Formula; Space group; System; Method; Remark; Result
glassy Se0.85Sb0.11Ga0.04; -; -; ML-r2SCAN+D3; a learned potential made the glass; formation energy -0.02 eV/atom
TlCd3Hg4Ir3Pt; Pmm2; (010) surface; an ML model of the study of adsorption in HSE06 (starting from r2SCAN+rVV10's structures); -; adsorption energy of O by HSE06 2.25 eV
Zr2AsP; P21/m; -; ML-r²SCAN; -; formation energy -1.42 eV per atom
Sc5GeTe5; C2/m; (101) surface; ML-r2SCAN+rVV10; -; work function 4.04 eV
AlN(0001)–ZrCu5 interface; -; -; ML-r2SCAN with HSE06 band edges; this method failed a lab check; electron barrier 2.75 eV
Ba2YSbO6; Fm-3m; -; ML-r²SCAN; -; predicted band gap 4.82 eV
GaP0.875As0.125/GaP0.125As0.875 interface, pseudomorphic on Ge(110); -; -; ML-HSE06+SOC; this method failed a lab check; hole barrier from the first layer into the second -0.25 eV
GeBeS2; I-42d; -; ML-HSEsol; -; electronic permittivity 7.40
glassy hafnium yttrium aluminum oxynitride (Y/(Hf+Y+Al) = 0.3, Al/(Hf+Y+Al) = 0.21, N/(N+O) = 0.1); -; -; ML-r²SCAN; a learned potential made the glass; static dielectric constant 18.0
Be2NH; R-3m; (20-25) surface; ML-r²SCAN; -; ionization potential 5.37 eV
Hg0.3125Zn0.6875Se0.875Te0.125/Hg0.6875Zn0.25Cd0.0625Se interface, pseudomorphic on GaAs0.3125Sb0.6875(001); -; -; ML-HSE06+SOC; this method failed a lab check; hole barrier from the first layer into the second -0.02 eV
glassy Hf0.96Ti0.04Ox; -; -; ML-r²SCAN; a learned potential made the glass; static dielectric constant 19.6